Machine-learning estimates, not calculations

Formula, Theory, Remark, Result
Fd-3m LaRh2(111) on P63/mmc Pt2B(0001), estimated r2SCAN+rVV10, -, work of separation per unit area 3.3 J m⁻²
tantalum(V) nitride (011) with a rhodium(111) overlayer, estimated r2SCAN+rVV10, this method failed its lab check, interface separation energy 2.1 J m⁻²
Fm-3m hafnium nitride (100) on an Ia-3 praseodymium(III) oxide (110) substrate, estimated r2SCAN+rVV10, this method failed a lab check: work of separation, work of separation per unit area 1.7 J m⁻²
Im-3m chromium(111) on an Im-3m niobium(110) substrate, estimated r2SCAN+rVV10, -, work of separation per unit area 3.6 J m⁻²
Fm-3m platinum(111) on a P-6m2 tungsten carbide (10-11) substrate, estimated r2SCAN+rVV10, -, work of separation per unit area 4.8 J m⁻²
niobium disilicide (0001) with an yttrium(0001) overlayer, estimated r2SCAN+rVV10, "this method has passed no lab check, and failed one on pairs that react", interface separation energy 3.2 J m⁻²
R-3m RbDyS2(0001) on a Fm-3m sodium bromide (100) substrate, estimated r2SCAN+rVV10, -, work of separation per unit area 0.2 J m⁻²
P63/mmc manganese arsenide (10-10) on an I-42m copper cadmium tin sulfide (001) substrate, estimated r2SCAN+rVV10, this method failed a lab check: work of separation, work of separation per unit area 0.6 J m⁻²